Estimates, from a fitted model

# ML-estimated photoemission threshold [eV]
Sr12Na3AlP10 = 3.07
BaCd2Nd2P4 = 4.27
thallium tin trichloride = 6.54
Ccce BaI2O4 = 6.35
Ca2EuP2 = 2.95
Sr0.98Ba0.02TiO3 = 7.04
TaSe6IF6 = 6.82
Sn3Te2Se8 = 5.49
BiLi3S3 = 5.85
BaBr3H6NO = 6.84
LiNa2Sb = 3.30
P-3m1 Be2EuSb2 = 3.69
CrS5Sb = 5.77
Li0.34Cu1.66SnS3 = 5.45
P4/nmm BaFSeV = 3.90
SrCu2Te2 = 4.76
Cr1.6As6.4S8.1 = 5.93
AgK2Se4Ta = 5.39
N16Si11Zn2 = 6.82
SBr4 = 6.71
Fm-3m fluorine = 11.71
OSSn2 = 4.99
BiCu3Te3 = 4.91
potassium hexachlorotungstate(IV) = 5.85